{"formula": "crystalline TiOs/a-ZrO2 gate stack, with 4.5 O/nm² at the interface", "xc": "ML-r2SCAN", "remark": "a learned potential made the glass", "unrelaxed interfacial separation energy per unit area [J/m²]": 4.2}